triclinic C12H14N4S2 (space group #2) by ML-r²SCAN → r2SCAN-calculated gap in the absence of spin-orbit effects 3.14 eV
tetragonal SrZnO2 (strontium zinc oxide) (space group #122) by ML-r²SCAN → r2SCAN-calculated gap in the absence of spin-orbit effects 2.40 eV
triclinic C12H13As3O5 (space group #2) by ML-r²SCAN → r2SCAN-calculated gap in the absence of spin-orbit effects 3.80 eV
cubic Fr2PdBr6 (francium palladium bromide) (space group #225) by ML-r²SCAN → r2SCAN-calculated gap in the absence of spin-orbit effects 0.89 eV
rhombohedral BaHgSbBr (space group #166) by ML-r²SCAN → r2SCAN-calculated gap in the absence of spin-orbit effects 0.30 eV
RbMgBrCl2 (space group Cmcm) by ML-r²SCAN → r2SCAN-calculated gap in the absence of spin-orbit effects 5.17 eV
orthorhombic C10H10AgF6N4PSe (space group #18) by ML-r²SCAN → r2SCAN-calculated gap in the absence of spin-orbit effects 2.83 eV
monoclinic Ba2Zn(BO3)2 (space group #12) by ML-r²SCAN → r2SCAN-calculated gap in the absence of spin-orbit effects 4.53 eV
orthorhombic PbGe3Se4 (space group #26) by ML-r²SCAN → r2SCAN-calculated gap in the absence of spin-orbit effects 1.01 eV
tetragonal In2GeTe (space group #122) by ML-r²SCAN → r2SCAN-calculated gap in the absence of spin-orbit effects 0.22 eV
monoclinic Ca2LaSbO6 (space group #7) by ML-r²SCAN → r2SCAN-calculated gap in the absence of spin-orbit effects 4.69 eV
C9H8Cl3NO2 (space group P-1) by ML-r²SCAN → r2SCAN-calculated gap in the absence of spin-orbit effects 3.08 eV
RbCoBrF2 (space group P21/m) by ML-r²SCAN → r2SCAN-calculated gap in the absence of spin-orbit effects 2.38 eV
monoclinic Si20H12S9O2F6 (space group #4) by ML-r²SCAN → r2SCAN-calculated gap in the absence of spin-orbit effects 2.72 eV
monoclinic K2Cu4S3 (potassium copper sulfide) (space group #12) by ML-r²SCAN → r2SCAN-calculated gap in the absence of spin-orbit effects 0.20 eV
monoclinic Ge11H14F2O2 (space group #15) by ML-r²SCAN → r2SCAN-calculated gap in the absence of spin-orbit effects 2.55 eV
C11H18N4O2Te2 (space group P-1) by ML-r²SCAN → r2SCAN-calculated gap in the absence of spin-orbit effects 2.22 eV
tetragonal Sr12Cr3BiO20 (strontium chromium bismuth oxide) (space group #130) by ML-r²SCAN → r2SCAN-calculated gap in the absence of spin-orbit effects 0.44 eV
Li3NbGe2Te2O3 (space group Cmmm) by ML-r²SCAN → r2SCAN-calculated gap in the absence of spin-orbit effects 0.29 eV
trigonal ScSb3F18 (space group #147) by ML-r²SCAN → r2SCAN-calculated gap in the absence of spin-orbit effects 5.61 eV
orthorhombic C10H10AgF6N4AsSe (space group #18) by ML-r²SCAN → r2SCAN-calculated gap in the absence of spin-orbit effects 2.70 eV
triclinic Ni9H12Au2N (space group #2) by ML-r²SCAN → r2SCAN-calculated gap in the absence of spin-orbit effects 0.37 eV
tetragonal Hf(BH4)2F2 (space group #82) by ML-r²SCAN → r2SCAN-calculated gap in the absence of spin-orbit effects 5.63 eV
orthorhombic Bi3Au2SCl17 (space group #63) by ML-r²SCAN → r2SCAN-calculated gap in the absence of spin-orbit effects 1.64 eV
Li4Zr3TiAg4Se12 (space group Pc) by ML-r²SCAN → r2SCAN-calculated gap in the absence of spin-orbit effects 0.96 eV
trigonal ordered Cd0.5Zn0.5S (space group #147) by ML-r²SCAN → r2SCAN-calculated gap in the absence of spin-orbit effects 1.94 eV
monoclinic NaAcI4 (sodium actinium iodide) (space group #12) by ML-r²SCAN → r2SCAN-calculated gap in the absence of spin-orbit effects 3.21 eV
orthorhombic Na2AgAs (sodium silver arsenide) (space group #63) by ML-r²SCAN → r2SCAN-calculated gap in the absence of spin-orbit effects 0.96 eV
tetragonal LiVF6 (lithium vanadium fluoride) (space group #132) by ML-r²SCAN → r2SCAN-calculated gap in the absence of spin-orbit effects 3.15 eV
tetragonal Cs4PoO5 (space group #79) by ML-r²SCAN → r2SCAN-calculated gap in the absence of spin-orbit effects 1.71 eV
Cs2SiICl5 (space group I4mm) by ML-r²SCAN → r2SCAN-calculated gap in the absence of spin-orbit effects 2.28 eV
tetragonal K2TeI4 (space group #139) by ML-r²SCAN → r2SCAN-calculated gap in the absence of spin-orbit effects 1.69 eV